Estimates from a network trained on simulations for possibly hypothetical materials (not calculations):

[ML-r2SCAN meta-GGA] EuSn(BO3)2 (space group R-3): elastic stiffness C12 = 104 GPa